Q: What does ML-HSE06 + spin-orbit coupling give for In0.9375Ga0.0625As/In0.5625Ga0.4375As0.8125Sb0.1875 on In0.75Al0.25As(001) (remark: this method failed a lab check)?
A: The valence band offset ΔEv (positive if lower in In0.5625Ga0.4375As0.8125Sb0.1875) is -0.14 eV.

Q: What does ML-HSE06 + spin-orbit coupling give for In0.875Ga0.125P0.4375Sb0.5625/AlSb on InAs0.8125Sb0.1875(001) (remark: this method failed a lab check)?
A: The valence band offset ΔEv (positive if lower in AlSb) is 0.15 eV.